# Neural-network predictions for known or invented materials

When an In₀.₁₂₅Al₀.₁₈₇₅Ga₀.₆₈₇₅N/In₀.₁₂₅Al₀.₃₁₂₅Ga₀.₅₆₂₅N heterostructure, coherently strained to (0001)-oriented ZnO is calculated with ML-HSE06+SOC (remark: this method failed a lab check), the hole barrier from the first layer into the second is 0.1 eV.

We ran ML-HSE06+SOC on GaAs/MgSe on InP(001) (remark: this method failed a lab check) and found that its hole barrier from the first layer into the second is 2.0 eV.

We ran ML-HSE06+SOC on a GaP₀.₈₁₂₅As₀.₁₈₇₅/Ga₀.₇₅In₀.₂₅P heterostructure, coherently strained to (001)-oriented GaAs (remark: this method failed a lab check) and found that its hole barrier from the first layer into the second is 0.2 eV.

We ran ML-HSE06+SOC on an In₀.₀₆₂₅Al₀.₀₆₂₅Ga₀.₈₇₅Sb/InAs heterostructure, coherently strained to (110)-oriented GaSb (remark: this method failed a lab check) and found that its hole barrier from the first layer into the second is 0.6 eV.

When In0.5625Al0.4375P/In0.1875Al0.1875Ga0.625P on Al0.75Ga0.25P(001) is calculated with ML-HSE06+SOC (remark: this method failed a lab check), the hole barrier from the first layer into the second is 0.0 eV.

We ran ML-HSE06+SOC on a Cd₀.₅₆₂₅Mg₀.₄₃₇₅Se/In₀.₁₂₅Al₀.₀₆₂₅Ga₀.₈₁₂₅As heterostructure, coherently strained to (001)-oriented Zn₀.₆₂₅Cd₀.₃₇₅Se (remark: this method failed a lab check) and found that its hole barrier from the first layer into the second is -1.2 eV.

When a Cd₀.₆₈₇₅Zn₀.₃₁₂₅Te/In₀.₁₈₇₅Al₀.₈₁₂₅As₀.₁₈₇₅Sb₀.₈₁₂₅ heterostructure, coherently strained to (110)-oriented InP is calculated with ML-HSE06+SOC (remark: this method failed a lab check), the hole barrier from the first layer into the second is -0.3 eV.

When an In₀.₆₈₇₅Ga₀.₃₁₂₅As₀.₈₁₂₅P₀.₁₈₇₅/In₀.₁₂₅Al₀.₀₆₂₅Ga₀.₈₁₂₅As heterostructure, coherently strained to (001)-oriented GaAs is calculated with ML-HSE06+SOC (remark: this method failed a lab check), the hole barrier from the first layer into the second is 0.1 eV.

We ran ML-HSE06+SOC on a GaSb₀.₆₈₇₅P₀.₃₁₂₅/In₀.₂₅Al₀.₇₅As heterostructure, coherently strained to (001)-oriented GaAs (remark: this method failed a lab check) and found that its hole barrier from the first layer into the second is 1.1 eV.

When an InP/Ga₀.₃₁₂₅Al₀.₆₈₇₅Sb heterostructure, coherently strained to (110)-oriented InAs₀.₀₆₂₅P₀.₉₃₇₅ is calculated with ML-HSE06+SOC (remark: this method failed a lab check), the hole barrier from the first layer into the second is -1.1 eV.

When a Ga₀.₃₁₂₅In₀.₆₈₇₅P/AlP₀.₁₈₇₅As₀.₈₁₂₅ heterostructure, coherently strained to (001)-oriented InP is calculated with ML-HSE06+SOC (remark: this method failed a lab check), the hole barrier from the first layer into the second is 0.1 eV.

When MgS0.9375Te0.0625/Al0.4375Ga0.5625As0.5625P0.4375 on In0.25Al0.75As(001) is calculated with ML-HSE06+SOC (remark: this method failed a lab check), the hole barrier from the first layer into the second is -1.6 eV.

We ran ML-HSE06+SOC on an Al₀.₁₂₅Ga₀.₈₇₅As₀.₅₆₂₅Sb₀.₄₃₇₅/Al₀.₀₆₂₅In₀.₉₃₇₅P heterostructure, coherently strained to (001)-oriented GaAs (remark: this method failed a lab check) and found that its hole barrier from the first layer into the second is 0.9 eV.

When In0.625Al0.375As0.3125P0.6875/Al0.25Ga0.75As0.875P0.125 on Si0.25Ge0.75(001) is calculated with ML-HSE06+SOC (remark: this method failed a lab check), the hole barrier from the first layer into the second is -0.2 eV.

When an In₀.₁₂₅Al₀.₃₇₅Ga₀.₅N/Ga₀.₈₁₂₅In₀.₁₈₇₅N heterostructure, coherently strained to (0001)-oriented ZnO is calculated with ML-HSE06+SOC (remark: this method failed a lab check), the hole barrier from the first layer into the second is -0.3 eV.

We ran ML-HSE06+SOC on a Ga₀.₄₃₇₅Al₀.₅₆₂₅P/GaAs heterostructure, coherently strained to (001)-oriented Al₀.₁₈₇₅Ga₀.₈₁₂₅P (remark: this method failed a lab check) and found that its hole barrier from the first layer into the second is -1.1 eV.

When a Cd₀.₅Hg₀.₅S/Ga₀.₅Al₀.₅As heterostructure, coherently strained to (001)-oriented GaAs is calculated with ML-HSE06+SOC (remark: this method failed a lab check), the hole barrier from the first layer into the second is -0.6 eV.

We ran ML-HSE06+SOC on an InP/GaP₀.₈₇₅As₀.₁₂₅ heterostructure, coherently strained to (001)-oriented GaAs (remark: this method failed a lab check) and found that its hole barrier from the first layer into the second is 0.0 eV.

When a ZnSe/GaP₀.₄₃₇₅As₀.₅₆₂₅ heterostructure, coherently strained to (001)-oriented Al₀.₀₆₂₅Ga₀.₉₃₇₅As is calculated with ML-HSE06+SOC (remark: this method failed a lab check), the hole barrier from the first layer into the second is -0.8 eV.

When a Mg₀.₅₆₂₅Zn₀.₄₃₇₅Se/Hg₀.₁₈₇₅Cd₀.₆₈₇₅Mg₀.₁₂₅S₀.₈₇₅Se₀.₁₂₅ heterostructure, coherently strained to (001)-oriented Zn₀.₆₂₅Cd₀.₃₇₅Se is calculated with ML-HSE06+SOC (remark: this method failed a lab check), the hole barrier from the first layer into the second is 0.0 eV.

When a Ge/Ga₀.₃₇₅Al₀.₆₂₅As heterostructure, coherently strained to (001)-oriented GaAs₀.₈₁₂₅P₀.₁₈₇₅ is calculated with ML-HSE06+SOC (remark: this method failed a lab check), the hole barrier from the first layer into the second is 1.0 eV.

We ran ML-HSE06+SOC on an In₀.₁₂₅Ga₀.₈₇₅As₀.₄₃₇₅P₀.₅₆₂₅/Al₀.₈₁₂₅Ga₀.₁₈₇₅As₀.₅P₀.₅ heterostructure, coherently strained to (001)-oriented In₀.₁₂₅Ga₀.₈₇₅As (remark: this method failed a lab check) and found that its hole barrier from the first layer into the second is 0.4 eV.

We ran ML-HSE06+SOC on Al0.4375Ga0.5625As/In0.0625Al0.125Ga0.8125P on GaP0.8125Sb0.1875(001) (remark: this method failed a lab check) and found that its hole barrier from the first layer into the second is 0.3 eV.

We ran ML-HSE06+SOC on an AlSb₀.₁₂₅As₀.₈₇₅/AlP heterostructure, coherently strained to (001)-oriented AlSb (remark: this method failed a lab check) and found that its hole barrier from the first layer into the second is 0.3 eV.